Estimated by a model fitted to DFT

- Ti(0001) coating on B-terminated YB2(0001): ML-r2SCAN+rVV10 (remark: this method has passed no lab check, and failed one on pairs that react) work of separation 7 J/m²
- V3Sb(110) [Pm-3n] on Pt2B(0001) [P6_3/mmc]: ML-r2SCAN+rVV10 work of separation 5.1 J/m²
- I4/m Nb5Se4(100) on P4/mmm MnGa(001): ML-r2SCAN+rVV10 work of separation 1.6 J/m²
- WC(10-10) [P-6m2] on Ba2ZrO4(110) [I4/mmm]: ML-r2SCAN+rVV10 (remark: this method failed a lab check: work of separation) work of separation 1.4 J/m²
- LaBO3(100) [Pnma] on AlF3(10-11) [R-3c]: ML-r2SCAN+rVV10 work of separation 1.8 J/m²
- Ti5Se4(100) [I4/m] on Mo5Si3(101) [I4/mcm]: ML-r2SCAN+rVV10 work of separation 1.8 J/m²
- Cu(100) [Fm-3m] on Zr(10-11) [P6_3/mmc]: ML-r2SCAN+rVV10 work of separation 3.7 J/m²
- LaBi(100) [Fm-3m] on InPO4(011) [Cmcm]: ML-r2SCAN+rVV10 (remark: this method failed a lab check: work of separation) work of separation 1.2 J/m²
- Tm(10-10) [P6_3/mmc] on BaSiO3(001) [P2_12_12_1]: ML-r2SCAN+rVV10 (remark: this method failed a lab check: work of separation) work of separation 1.4 J/m²
- Cs(100) [Im-3m] on RbNdS2(10-14) [R-3m]: ML-r2SCAN+rVV10 (remark: this method failed a lab check: work of separation) work of separation 0.3 J/m²
- Ir(111) coating on N-terminated MoN(11−20): ML-r2SCAN+rVV10 (remark: this method has passed no lab check, and failed one on pairs that react) work of separation 2.6 J/m²
- LiTl(111) [Pm-3m] on Mo5Ge3(110) [I4/mcm]: ML-r2SCAN+rVV10 work of separation 2 J/m²
- HfTe5(010) [Cmcm] on TaN(10-11) [P-6m2]: ML-r2SCAN+rVV10 work of separation 2.1 J/m²
- NbN(10-10) [P-6m2] on ZnAl2O4(100) [Fd-3m]: ML-r2SCAN+rVV10 (remark: this method failed a lab check: work of separation) work of separation 1.5 J/m²
- P63/mmc Be(10-11) on Im-3m Cr(110): ML-r2SCAN+rVV10 work of separation 4.1 J/m²
- Fm-3m InTe(100) on R-3c AlF3(01-12): ML-r2SCAN+rVV10 (remark: this method failed a lab check: work of separation) work of separation 0.2 J/m²
- Fm-3m Al(110) on F-43m CdSe(110): ML-r2SCAN+rVV10 (remark: this method failed a lab check: work of separation) work of separation 0.7 J/m²
- LiZn(111) [Fd-3m] on K2SiF6(111) [Fm-3m]: ML-r2SCAN+rVV10 (remark: this method failed a lab check: work of separation) work of separation 0.4 J/m²
- Pbca ZnAs(100) on Pna21 CdP2(100): ML-r2SCAN+rVV10 work of separation 0.8 J/m²
- SnO2(101) [P4_2/mnm] on KLaTe2(01-12) [R-3m]: ML-r2SCAN+rVV10 work of separation 1.4 J/m²
- Os(0001) coating on N-terminated ε-TaN-structured TaN(11−21): ML-r2SCAN+rVV10 (remark: this method has passed no lab check, and failed one on pairs that react) work of separation 3.2 J/m²
- Mo5Si3(110) [I4/mcm] on MgPd(100) [Pm-3m]: ML-r2SCAN+rVV10 work of separation 3.8 J/m²
- TaS2(0001) [P6_3/mmc] on Nb3Si2(100) [P4/mbm]: ML-r2SCAN+rVV10 work of separation 2.2 J/m²
- Cr3Si(100) [Pm-3n] on Fe(100) [Im-3m]: ML-r2SCAN+rVV10 work of separation 4.5 J/m²
- Ti3O(10-10) [P-31c] on Ni3C(01-12) [R-3c]: ML-r2SCAN+rVV10 work of separation 5 J/m²
- Y3Ge5(001) [Fdd2] on LaLuO3(001) [Pnma]: ML-r2SCAN+rVV10 (remark: this method failed a lab check: work of separation) work of separation 1.2 J/m²
- ZrN(100) [Fm-3m] on NdS(100) [Fm-3m]: ML-r2SCAN+rVV10 work of separation 1.1 J/m²
- TiSi2(010) [Cmcm] on NaTmS2(10-14) [R-3m]: ML-r2SCAN+rVV10 (remark: this method failed a lab check: work of separation) work of separation 1.4 J/m²
- TaN(100) [Fm-3m] on ThN(111) [Fm-3m]: ML-r2SCAN+rVV10 work of separation 2.7 J/m²
- GaSb(110) [F-43m] on MgSiAs2(100) [I-42d]: ML-r2SCAN+rVV10 work of separation 0.9 J/m²
- Ag2BaSnS4(010) [I222] on AlP(111)B [F-43m]: ML-r2SCAN+rVV10 work of separation 1.5 J/m²
- TaNi3(001) [Pmmn] on YCuS2(100) [Pnma]: ML-r2SCAN+rVV10 (remark: this method failed a lab check: work of separation) work of separation 1.7 J/m²